monoclinic LiRbZrSe₃ in Cm, monoclinic | ML-r2SCAN shifted to the HSE06 gap | birefringence at 589 nm 0.65
monoclinic Y₄N₂Te₃ in P2₁/c, monoclinic | ML-r2SCAN shifted to the HSE06 gap | birefringence at 589 nm 0.202
monoclinic C₁₀H₁₂N₂O₅S in P2₁, monoclinic | ML-r2SCAN+rVV10 shifted to the HSE06 gap | birefringence at 589 nm 0.172
trigonal YSbIrO₆ in P3̄1c, trigonal | ML-r2SCAN shifted to the HSE06 gap | birefringence at 589 nm 0.68
orthorhombic LaSeI in Pnma, orthorhombic | ML-r2SCAN+rVV10 shifted to the HSE06 gap | birefringence at 589 nm 0.084
tetragonal Rb₃SeF₇ in P4/mbm, tetragonal | ML-r2SCAN shifted to the HSE06 gap | birefringence at 589 nm 0.0085
monoclinic Ba₃AsP in P2₁/c, monoclinic | ML-r2SCAN+rVV10 shifted to the HSE06 gap | birefringence at 589 nm 0.37
NaV2Mo3As2O14 in C2/m | ML-r2SCAN+U shifted to the HSE06 gap | birefringence at 589 nm 0.49
Rb2TeS2 in Cmc21 | ML-r2SCAN+rVV10 shifted to the HSE06 gap | birefringence at 589 nm 1.13
monoclinic Co₆LaO₇Br in C2/m, monoclinic | ML-r2SCAN+rVV10 shifted to the HSE06 gap | birefringence at 589 nm 0.054
Li5MnN4 in Pmmn | ML-r2SCAN shifted to the HSE06 gap | birefringence at 589 nm 0.35
triclinic PbH₁₀As₄O₁₆ in P1, triclinic | ML-r2SCAN+U+rVV10 shifted to the HSE06 gap | birefringence at 589 nm 0.040